amorphous Zr18Sb59S12Te11 / ML-DFT-r2SCAN (remark: a learned potential made the glass) / static dielectric constant 34.4
amorphous Si$_{0.69}$Ta$_{0.18}$B$_{0.13}$O$_{0.733}$N$_{0.861}$ / ML-DFT-r2SCAN (remark: a learned potential made the glass) / static dielectric constant 8.4
amorphous Ge$_{29}$Si$_{24}$Se$_{47}$ (at.%) / ML-DFT-r2SCAN (remark: a learned potential made the glass) / static dielectric constant 12.2
amorphous Si59B18P17Ge6 oxide / ML-DFT-r2SCAN (remark: a learned potential made the glass) / static dielectric constant 4.02
amorphous Ge$_7$Sb$_4$Te$_{80}$S$_9$ (at.%) / ML-DFT-r2SCAN (remark: a learned potential made the glass) / static dielectric constant 34.0
amorphous (Al$_2$O$_3$)$_{0.613}$(SiO$_2$)$_{0.242}$(HfO$_2$)$_{0.145}$ / ML-DFT-r2SCAN (remark: a learned potential made the glass) / static dielectric constant 8.7
amorphous (HfO$_2$)$_{0.94}$(TeO$_2$)$_{0.06}$ / ML-DFT-r2SCAN (remark: a learned potential made the glass) / static dielectric constant 19.1
amorphous Sn$_{0.83}$Hf$_{0.17}$O$_{0.938}$N$_{0.708}$ / ML-DFT-r2SCAN (remark: a learned potential made the glass) / static dielectric constant 21.8
amorphous (ZnO)$_{0.5}$(TiO$_2$)$_{0.24}$(SnO$_2$)$_{0.2}$(SiO$_2$)$_{0.06}$ / ML-DFT-r2SCAN (remark: a learned potential made the glass) / static dielectric constant 16.2
amorphous (SnO$_2$)$_{0.726}$(In$_2$O$_3$)$_{0.166}$(Al$_2$O$_3$)$_{0.108}$ / ML-DFT-r2SCAN (remark: a learned potential made the glass) / static dielectric constant 14.2
amorphous Sb56Hf25Zr19 oxide / ML-DFT-r2SCAN (remark: a learned potential made the glass) / static dielectric constant 16.3
amorphous Nb79Y21 oxide / ML-DFT-r2SCAN (remark: a learned potential made the glass) / static dielectric constant 22.2
amorphous Si59Lu41 oxynitride with 60% N / ML-DFT-r2SCAN (remark: a learned potential made the glass) / static dielectric constant 12.0
amorphous Ta$_{0.75}$Ti$_{0.25}$O$_{1.669}$N$_{0.471}$ / ML-DFT-r2SCAN (remark: a learned potential made the glass) / static dielectric constant 24.7
amorphous (HfO$_2$)$_{0.901}$(Al$_2$O$_3$)$_{0.099}$ / ML-DFT-r2SCAN (remark: a learned potential made the glass) / static dielectric constant 17.5
amorphous Si$_{32}$As$_{26}$Se$_{42}$ (at.%) / ML-DFT-r2SCAN (remark: a learned potential made the glass) / static dielectric constant 8.2
amorphous (TiO$_2$)$_{0.889}$(La$_2$O$_3$)$_{0.111}$ / ML-DFT-r2SCAN (remark: a learned potential made the glass) / static dielectric constant 30.0
amorphous (Ta$_2$O$_5$)$_{0.82}$(Ga$_2$O$_3$)$_{0.14}$(Bi$_2$O$_3$)$_{0.04}$ / ML-DFT-r2SCAN (remark: a learned potential made the glass) / static dielectric constant 17.3
amorphous Si38Al31Hf23Cu8 oxide / ML-DFT-r2SCAN (remark: a learned potential made the glass) / static dielectric constant 8.3
amorphous Al39Se47Te14 / ML-DFT-r2SCAN (remark: a learned potential made the glass) / static dielectric constant 10.4
amorphous Si$_{0.71}$B$_{0.19}$Pb$_{0.1}$O$_{0.847}$N$_{0.639}$ / ML-DFT-r2SCAN (remark: a learned potential made the glass) / static dielectric constant 6.85
amorphous (ZnO)$_{0.758}$(La$_2$O$_3$)$_{0.242}$ / ML-DFT-r2SCAN (remark: a learned potential made the glass) / static dielectric constant 18.7
amorphous Al52Si26Y14Bi8 oxide / ML-DFT-r2SCAN (remark: a learned potential made the glass) / static dielectric constant 9.4
amorphous Ge48As23Te24Se5 / ML-DFT-r2SCAN (remark: a learned potential made the glass) / static dielectric constant 25.0